Br18Nb6Rb2V (R-3), for T = 300 K; ML-r2SCAN+U; percent 4-phonon contribution to τ⁻¹ of heat-carrying phonons: 11.1
Cu9Mn3P7Y2 (P-6); ML-r2SCAN; Debye temperature (ΘD): 424 K
As4Cu9In2Pd9 (P4/mmm); ML-r2SCAN; fraction of incident sunlight absorbed by an opaque specimen: 36.5 %
F24Fe3GaRh4 (P2); ML-r2SCAN; mean sound speed: 3.11 km/s
B6CeReRu (Imm2); ML-r2SCAN; min. plasma freq.: 1.66 eV
CrS15Si3SmY4 (Pnma); ML-r2SCAN shifted to the HSE06 gap; static electronic birefringence: 0.039
Al0.57S0.25C0.18 glass (2.334 g/cm3); ML-r2SCAN with HSE06's shift (remark: a learned potential made the glass; this method failed a lab check); n (λ = 633 nm): 2.81
B4MnTa (Pnma); ML-r2SCAN; interband imaginary permittivity ε″ at 5 eV: 10.5